Surrogate-model predictions

* Fd-3m ZnGa2O4(110) on I4/mcm SrS2(112): surrogate r2SCAN+rVV10 ideal work of separation 1.05 J m⁻²
* I4/m CsAgO(101) on Pnma SrCO3(001): surrogate r2SCAN+rVV10 ideal work of separation 0.59 J m⁻²